Surrogate-model predictions

estimated DFT-HSE06 predicts that the beryllium-beryllium pair (Be$_{i}$–Be$_{Ga}$) in monoclinic gallium oxide (remark: shallow levels aren't counted) has a transition level above valence band (+2/+1) of 0.09 eV.
surrogate DFT-HSE06 predicts that the iron-carbon pair (Fe$_{i}$–C$_{O}$) in baddeleyite-type hafnium oxide (remark: shallow levels aren't counted) has a transition level above valence band (0/-1) of 3.57 eV.
surrogate DFT-HSE06 predicts that the carbon-vacancy pair (C$_{i}$–V$_{O}$) in quartz (silica) [No. 154] (remark: shallow levels aren't counted) has a transition level above valence band (+2/+1) of 2.38 eV.
ML-predicted DFT-HSE06 gives Be on Al's site next to K on Al's site in theta-Al2O3 [C2/m] (remark: shallow levels aren't counted) a transition level above valence band (0/-1) of 1.34 eV.
surrogate DFT-HSE06 predicts that the sodium-iron pair (Na$_{Si}$–Fe$_{Hf}$) in hafnium silicate (HfSiO$_4$) [No. 141] (remark: shallow levels aren't counted) has a transition level above valence band (0/-1) of 1.49 eV.
ML-predicted DFT-HSE06 predicts that the sodium-nitrogen pair (Na$_{Ga}$–N$_{As}$) in gallium arsenide (GaAs) (remark: shallow levels aren't counted) has a transition level above valence band (-1/-2) of 0.33 eV.
ML-DFT-HSE06 gives a vanadium interstitial defect complexed with a zirconium substitutional on gallium in gallium nitride (GaN) (remark: shallow levels aren't counted) a transition level above valence band (+1/0) of 3.06 eV.
ML-predicted DFT-HSE06 gives the zinc-sulfur pair (Zn$_{Mo}$–S$_{Mo}$) in molybdenite (molybdenum disulfide) [No. 194] (remark: shallow levels aren't counted) a transition level above valence band (-1/-2) of 0.79 eV.
ML-predicted DFT-HSE06 predicts that a vanadium interstitial defect complexed with a sulfur substitutional on oxygen in c-indium oxide (remark: shallow levels aren't counted) has a transition level above valence band (+5/+3) of 0.86 eV.
ML-predicted DFT-HSE06 gives the vacancy-arsenic pair (V$_{Si}$–As$_{Si}$) in 3C-silicon carbide (remark: shallow levels aren't counted) a transition level above valence band (0/-1) of 1.95 eV.
ML-estimated DFT-HSE06 gives Cd on Y's site next to interstitial Cu in cubic Y2O3 [Ia-3] (remark: shallow levels aren't counted) a transition level above valence band (+2/+1) of 0.79 eV.
surrogate DFT-HSE06 predicts that Zn on Ga's site next to interstitial N in InGaZnO4 [P2/m] (an ordered alloy) (remark: shallow levels aren't counted) has a transition level above valence band (+1/0) of 1.72 eV.
surrogate DFT-HSE06 predicts that the zinc-oxygen pair (Zn$_{Ge}$–O$_{Ge}$) in germanium (Ge) (remark: shallow levels aren't counted) has a transition level above valence band (0/-1) of 0.71 eV.
ML-estimated DFT-HSE06 gives Si on C's site next to Sn on C's site in C [Fd-3m] (remark: shallow levels aren't counted) a transition level above valence band (+2/+1) of 0.2 eV.
surrogate DFT-HSE06 predicts that the manganese-fluorine pair (Mn$_{i}$–F$_{O}$) in monoclinic zirconia [No. 14] (remark: shallow levels aren't counted) has a transition level above valence band (+2/+1) of 3.24 eV.
ML-estimated DFT-HSE06 gives the vacancy-boron pair (V$_{Si}$–B$_{Si}$) in β-silicon nitride (remark: shallow levels aren't counted) a transition level above valence band (-4/-5) of 4.08 eV.